Estimated by a model fitted to DFT

crystal; theory; remark; work of separation [J/m2]
Ba3MgNb2O9(0001) on CaPdF6(01-12); ML-r²SCAN+rVV10; -; 1.07
Pnma TcP3(100) on I-42d CuGaS2(103); ML-r²SCAN+rVV10; -; 1.17
NiSb2(010) on SrPd5(10-10); ML-r²SCAN+rVV10; -; 2.89
NbAu2(10-10) on K2PtCl6(110); ML-r²SCAN+rVV10; this method failed a lab check: work of separation; 1.89
SnO2(100) on Bi2Al4O9(100); ML-r²SCAN+rVV10; -; 0.48
Ga(100) on CoSi2(111); ML-r²SCAN+rVV10; -; 1.84
Co2FeSi(111) on Pd3Te2(021); ML-r²SCAN+rVV10; -; 3.26
Y5Si3(0001) on PtGe2(110); ML-r²SCAN+rVV10; -; 2.75